Estimates from a network trained on simulations (not calculations)

ML-DD-r²SCANH with spin-orbit coupling run on Ca3Si2As4 in #15 finished: predicted VBM–CBM gap = 1.58 eV
ML-DD-r²SCANH run on BaLaO2I in #11 finished: predicted VBM–CBM gap = 5.73 eV
ML-hybrid DFT (HSE06) run on Gd11Y5O24 in C2 finished: predicted VBM–CBM gap = 5.28 eV
ML-HSEsol run on Cs4Ag2VPS8 in P1 finished: predicted VBM–CBM gap = 2.47 eV
ML-hybrid DFT (HSE06) run on K3TlLu2Cl8 in #164 finished: predicted VBM–CBM gap = 3.61 eV
ML-GW (G₀W₀@HSE06) run on TlCa3O(OH)4F3 in #1 finished: predicted VBM–CBM gap = 5.52 eV
ML-hybrid DFT (HSE06) run on PbSc2S4 in #10 finished: predicted VBM–CBM gap = 2.04 eV
ML-hybrid DFT (HSE06) run on Cs2TeBrClO4 in #15 finished: predicted VBM–CBM gap = 3.97 eV